# Approximate values from a learned model (not simulated directly)

## interface between Mo5Si3 and ZnO (000-1)
ML-r²SCAN results
areal energy density of the interface: 0.66 J/m^2

## interface between Nb3Sn and InGaAs2 (110)
ML-r²SCAN results
areal energy density of the interface: 0.54 J/m^2

## interface between VB and SiGe (001)
ML-r²SCAN results
areal energy density of the interface: 2.10 J/m^2

## interface between NbZn3 and Ge (111)
ML-r²SCAN results
areal energy density of the interface: 0.94 J/m^2